Surrogate-model predictions

| compound | space group | case | method | remark | result |
|---|---|---|---|---|---|
| monoclinic HfO2 | - | Be on Hf's site next to Y on Hf's site | ML-estimated HSE06 | shallow levels aren't counted | ε(-1/-3) measured down from the conduction band edge 3.77 eV |
| beta-Ga2O3 | - | I on the O site paired with a Mg_Ga substitution | ML-predicted HSE06 | - | binding energy (positive if they attract) (I_O(+2) + Mg_Ga(0) → I_O–Mg_Ga(+2)) 1.44 eV |
| α-Al2O3 | - | Ga in place of one Al atom next to substitutional N on the O sublattice | estimated HSE06 | shallow levels aren't counted | +3/+1 thermodynamic level below the CBM 7.06 eV |
| 4H-SiC | - | B_Si-Cd_C pair | surrogate HSE06 | - | energy gain upon B_Si(-1) + Cd_C(0) → B_Si–Cd_C(-1) 1.66 eV |
| alpha-quartz SiO2 | - | nearest-neighbor pair of interstitial O and Se substituting for O | ML-predicted HSE06 | shallow levels aren't counted | +1/0 thermodynamic level (from VBM) 2.3 eV |
| monoclinic ZrO2 | - | Fe occupying one Zr site as a nearest neighbour of the Ge_Zr substitutional defect | ML-estimated HSE06 | - | neutral binding energy 0.23 eV |
| wurtzite GaN | - | Lu_Ga–V_Ga pair in charge state -3 | ML-predicted HSE06 | - | migration barrier 2.49 eV |
| silicon | - | interstitial Cr next to interstitial Mn | ML-predicted HSE06 | - | pair binding energy for a Fermi level at the conduction band's bottom 0.93 eV |
| 2H-MoS2 | - | Hf_Mo substitution next to P at a S site | estimated HSE06 | - | binding energy for Hf_Mo(-2) + P_S(-1) → Hf_Mo–P_S(-3) -1.09 eV |
| Ge | Fd-3m | migration of interstitial Si, diamond-cubic, charge +2 | surrogate HSE06 | - | hopping barrier for long-range diffusion 1.23 eV |
| β-Si3N4 | - | Sr atom occupying a Si site next to substitutional Te on the N sublattice | ML-HSE06 | shallow levels aren't counted | CBM-referenced depth of ε(-1/-2) 0.1 eV |
| MgO | Fm-3m | 1NN complex of an interstitial Be atom with Ni at an interstitial site | ML-HSE06 | - | binding energy (positive if they attract) (Fermi level at the valence band's top) -1.88 eV |
| crystalline InGaZnO4, with Ga and Zn ordered in rows | - | complex of Ag in place of one Zn atom and substitutional Sr on the Zn sublattice | ML-predicted HSE06 | - | defect-pair binding energy for Ag_Zn(-1) + Sr_Zn(0) → Ag_Zn–Sr_Zn(-1) 0.08 eV |
| zinc-blende InP | - | nearest-neighbour pair of interstitial K and the Cd_In substitutional defect | ML-estimated HSE06 | - | binding energy (positive if they attract) (Cd_In(-1) + K_i(+1) → Cd_In–K_i(0)) 0.45 eV |
| wurtzite AlN | P63mc | Sn at a site normally held by Al next to one Ga atom in place of a host Al atom | surrogate HSE06 | - | binding energy with pair and constituents neutral 0.01 eV |
| hexagonal La2O3 | P-3m1 | In atom occupying a La site next to a Fe atom at an interstitial site | ML-predicted HSE06 | shallow levels aren't counted | +4/+3 level, VBM-referenced 0.93 eV |
| HfZrO4 | Pc | first-neighbour pair formed by H at an interstitial site and the Cu interstitial, an ordered alloy | estimated HSE06 | shallow levels aren't counted | transition level above valence band (+3/+2) 2.09 eV |
| cubic BN | - | Be on the B sublattice immediately neighbouring Ga at a site normally held by B | surrogate HSE06 | - | binding energy with pair and constituents neutral 0.26 eV |
| CdTe | F-43m | Zr migration by the interstitial mechanism, zinc-blende, charge +4 | estimated r2SCAN | - | migration barrier 1.55 eV |
| diamond | - | Co_i-Fe_i pair | ML-predicted HSE06 | - | binding energy (positive if they attract) (Fermi level at the valence band's top) -1.12 eV |
| zinc-blende GaAs | F-43m | substitutional P on the Ga site and Si on the As sublattice on neighbouring sites | ML-estimated HSE06 | - | complex binding energy, P_Ga(+2) + Si_As(-1) → P_Ga–Si_As(+1) 1.07 eV |
| bixbyite In2O3 | - | Ge atom at an interstitial site with charge 0 | estimated r2SCAN | - | migration enthalpy 1.12 eV |
| cuprite Cu2O | - | Mn on Cu's site next to N on O's site | ML-HSE06 | - | association energy for Mn_Cu(+1) + N_O(0) → Mn_Cu–N_O(+1) 1.46 eV |
| alpha-quartz GeO2 | P3121 | F substituting for O next to Mg at a Ge site | surrogate HSE06 | - | defect-pair binding energy for F_O(+1) + Mg_Ge(-2) → F_O–Mg_Ge(-1) 2.83 eV |